Estimated by a model fitted to DFT

At the estimated HSE06 level, Na on Si's site next to a vacancy of O in α-quartz SiO2 (P3221) shows a pairing energy (Na(Si) (q = -2) + V(O) (q = 0) -> (Na(Si)–V(O)) (q = -2), isolated defects minus complex) of 3.16 eV.

According to surrogate HSE06, As on O's site next to Ga on Sn's site in alpha-SnO (P4/nmm) has a pairing energy (Fermi level at the conduction band minimum, isolated defects minus complex) of 0 eV.

At the ML-HSE06 level, the Sr(Ga)–Sr(Ga) complex in GaN (gallium nitride) (remark: shallow levels aren't counted) shows a (1+/0) thermodynamic transition level above the valence band edge of 0.5 eV.

At the surrogate HSE06 level, the Ge(B)–Hf(B) complex in hexagonal boron nitride (remark: shallow levels aren't counted) shows a (1+/0) thermodynamic transition level above the valence band edge of 2.3 eV.

According to ML-predicted HSE06, the As(Hf)–V(Zr) complex in ordered Hf0.5Zr0.5O2 (#7) (ordered alloy phase) has a pairing energy (As(Hf) (q = +1) + V(Zr) (q = 0) -> (As(Hf)–V(Zr)) (q = +1), isolated defects minus complex) of 0.61 eV.

According to ML-HSE06, Cl on O's site next to interstitial H in anatase TiO2 (I41/amd) has a pairing energy (Cl(O) (q = +1) + H(i) (q = +1) -> (Cl(O)–H(i)) (q = +2), isolated defects minus complex) of -0.04 eV.

At the estimated HSE06 level, Sr on Ga's site next to a vacancy of Zn in InGaZnO4 (P2/m) (an ordered alloy) shows a pairing energy (Sr(Ga) (q = -1) + V(Zn) (q = -1) -> (Sr(Ga)–V(Zn)) (q = -2), isolated defects minus complex) of 0.45 eV.

At the estimated HSE06 level, Al on Ga's site next to Sc on Ga's site in zinc-blende GaSb (F-43m) shows a pairing energy (Al(Ga) (q = 0) + Sc(Ga) (q = 0) -> (Al(Ga)–Sc(Ga)) (q = 0), isolated defects minus complex) of 0 eV.

According to ML-HSE06, As on O's site next to interstitial O in monoclinic HfO2 (P21/c) has a pairing energy (As(O) (q = +5) + O(i) (q = 0) -> (As(O)–O(i)) (q = +5), isolated defects minus complex) of 3.38 eV.

According to ML-estimated HSE06, Ga diffusing interstitially in rutile tin dioxide (singly positive) has a migration barrier of 0.43 eV.

According to ML-predicted HSE06, the Li(i)–Na(i) complex in zinc-blende Si0.5Ge0.5 (#216) (ordered alloy phase) has a pairing energy (neutral defects, isolated defects minus complex) of 0.13 eV.

At the estimated HSE06 level, the K(Al)–P(Al) complex in AlN (aluminum nitride) (remark: shallow levels aren't counted) shows a (1+/0) thermodynamic transition level above the valence band edge of 1.2 eV.